Machine-learning estimates, not calculations

{"compound": "Bi(01-12) deposited on WC(10-10)", "method": "ML-predicted r2SCAN+rVV10", "W_sep [J m⁻²]": 1.55}
{"compound": "V(110) deposited on LaYO3(100)", "method": "ML-predicted r2SCAN+rVV10", "remark": "this method failed a lab check: work of separation", "W_sep [J m⁻²]": 2.34}
{"compound": "Mo2N(001) covered by AgMg(110)", "method": "ML-predicted r2SCAN+rVV10", "remark": "this method has passed no lab check, and failed one on pairs that react", "W_sep [J m⁻²]": 2.23}
{"compound": "Bi2O3(10-1) deposited on BaO(100)", "method": "ML-predicted r2SCAN+rVV10", "W_sep [J m⁻²]": 0.61}
{"compound": "Ta3N5(011) covered by Pt(001)", "method": "ML-predicted r2SCAN+rVV10", "remark": "this method failed its lab check", "W_sep [J m⁻²]": 2.33}
{"compound": "LaBi(100) deposited on Mg(0001)", "method": "ML-predicted r2SCAN+rVV10", "W_sep [J m⁻²]": 0.94}
{"compound": "PdHg(110) deposited on YB6(111)", "method": "ML-predicted r2SCAN+rVV10", "W_sep [J m⁻²]": 1.62}
{"compound": "Os(0001) on Si-ended Ti3SiC2(0001) (312 MAX structure)", "method": "ML-predicted r2SCAN+rVV10", "remark": "this method has passed no lab check, and failed one on pairs that react", "W_sep [J m⁻²]": 4.63}
{"compound": "YRh2(110) deposited on TmIn3(110)", "method": "ML-predicted r2SCAN+rVV10", "W_sep [J m⁻²]": 3.08}
{"compound": "Pm-3m YbPd(110) on R-3m NaHF2(11-20)", "method": "ML-predicted r2SCAN+rVV10", "remark": "this method failed a lab check: work of separation", "W_sep [J m⁻²]": 0.84}
{"compound": "Cu2GeSe3(010) deposited on ZnSe(110)", "method": "ML-predicted r2SCAN+rVV10", "W_sep [J m⁻²]": 1.08}
{"compound": "I-43m Li3NbO4(110) on I-42d CdSnP2(110)", "method": "ML-predicted r2SCAN+rVV10", "W_sep [J m⁻²]": 0.64}
{"compound": "IrO2(101) deposited on ScSe(100)", "method": "ML-predicted r2SCAN+rVV10", "W_sep [J m⁻²]": 3.61}
{"compound": "Nb2Se3(10-1) deposited on VNi3(001)", "method": "ML-predicted r2SCAN+rVV10", "W_sep [J m⁻²]": 2.12}
{"compound": "Fm-3m Co2FeAl(110) on Pm-3m PbTiO3(100)", "method": "ML-predicted r2SCAN+rVV10", "remark": "this method failed a lab check: work of separation", "W_sep [J m⁻²]": 1.63}
{"compound": "cubic La(100) deposited on Ti3AlC(100)", "method": "ML-predicted r2SCAN+rVV10", "W_sep [J m⁻²]": 2.31}
{"compound": "Fm-3m ZrC(100) on Pnma BaBr2(100)", "method": "ML-predicted r2SCAN+rVV10", "remark": "this method failed a lab check: work of separation", "W_sep [J m⁻²]": 0.42}
{"compound": "Co2AlSi2(01-11) deposited on Sb2Se3(100)", "method": "ML-predicted r2SCAN+rVV10", "remark": "this method failed a lab check: work of separation", "W_sep [J m⁻²]": 1.07}
{"compound": "R-3m Bi3Se4(0001) on Pnma NiGe(001)", "method": "ML-predicted r2SCAN+rVV10", "W_sep [J m⁻²]": 1.23}
{"compound": "TmMg(110) deposited on NbRuSb(100)", "method": "ML-predicted r2SCAN+rVV10", "remark": "this method failed a lab check: work of separation", "W_sep [J m⁻²]": 2.78}
{"compound": "ZrH2(101) deposited on TiAl3(112)", "method": "ML-predicted r2SCAN+rVV10", "W_sep [J m⁻²]": 2.34}
{"compound": "Pt2Te3(0001) deposited on tetragonal ZrO2(100)", "method": "ML-predicted r2SCAN+rVV10", "remark": "this method failed a lab check: work of separation", "W_sep [J m⁻²]": 0.51}
{"compound": "I4/mmm ZrAl3(101) on I4/mmm WSi2(110)", "method": "ML-predicted r2SCAN+rVV10", "W_sep [J m⁻²]": 3.22}
{"compound": "hexagonal CuAlO2(11-20) deposited on hexagonal MoS2(0001)", "method": "ML-predicted r2SCAN+rVV10", "W_sep [J m⁻²]": 0.46}
{"compound": "Fm-3m Co(111) on Immm Li2PdO2(001)", "method": "ML-predicted r2SCAN+rVV10", "remark": "this method failed a lab check: work of separation", "W_sep [J m⁻²]": 1.01}
{"compound": "P4/mbm YB4(001) on P63/mmc Zr(10-10)", "method": "ML-predicted r2SCAN+rVV10", "W_sep [J m⁻²]": 5.67}
{"compound": "Pm-3m TiIr3(110) on Cmcm Fe3Al2Si4(021)", "method": "ML-predicted r2SCAN+rVV10", "W_sep [J m⁻²]": 4.84}
{"compound": "YCuS2(100) deposited on BaO2(110)", "method": "ML-predicted r2SCAN+rVV10", "W_sep [J m⁻²]": 0.65}
{"compound": "NaScO2(0001) deposited on TbVO4(100)", "method": "ML-predicted r2SCAN+rVV10", "W_sep [J m⁻²]": 0.67}
{"compound": "Ca(111) on Si-ended La2SiO5(010) (X1 oxyorthosilicate structure)", "method": "ML-predicted r2SCAN+rVV10", "remark": "this method failed a lab check: a work of adhesion's change between two substrates", "W_sep [J m⁻²]": 1.01}
{"compound": "PdCu3(100) deposited on NbP(103)", "method": "ML-predicted r2SCAN+rVV10", "W_sep [J m⁻²]": 3.04}
{"compound": "SnO2(100) covered by Cr(110)", "method": "ML-predicted r2SCAN+rVV10", "remark": "this method failed a lab check: a work of adhesion's change between two substrates", "W_sep [J m⁻²]": 3.97}